Throughout this document, values are a machine-learned model's estimates of what the named functional would produce, not calculations or measurements. Some random noise has been added.

The ML-estimated DFT-r2SCAN number for the relaxed interfacial work of separation of Nb(110) on LaScO3(010) with 6.1 atoms/nm² of H where the two meet (remark: not checked against measurements) is about 1.5 J/m^2.
Q: What is the ML-estimated DFT-r2SCAN best-site segregation energy (interface minus semiconductor interior) for the Ta (bcc)/SiGe(001) heterointerface hosting a single Cr interstitial (remark: an idealized interface)? A: about -2.2 eV.
Checked the ML-estimated DFT-HSE06 binding energy of the complex for neutral pair from neutral constituents (positive = bound) for a complex of Ga at a substitutional site and vanadium at a substitutional site in diamond cubic Si (Fd-3m, no. 227) and got 0.8 eV.
ML-estimated DFT-HSE06 puts the attachment energy (one extra neutral interstitial joining a neutral cluster, positive if bound) for Cl at an interstitial site attached to a single Bi4V defect in α-Ge at about 0.5 eV.
Property: separation energy per unit area (after relaxation, impurity kept on the side that minimizes the energy); system: the Os(0001)/B-terminated ScB2(0001) boundary decorated with Cl impurities at 1.0e15 cm⁻² (remark: not checked against measurements); ML-estimated DFT-r2SCAN value: 0.6 J/m^2.
The ML-estimated DFT-HSE06 data give the pair binding energy for neutral pair from neutral constituents (energy cost of separating the pair) for the W–C complex (W<sub>Si</sub>–C<sub>i</sub>) in silicon as 3.1 eV.
Result for a nearest-neighbor Se_{Si}–Liᵢ pair in elemental silicon, ML-estimated DFT-HSE06 level, binding energy (positive if they attract) (between neutral defects): 0.5 eV.
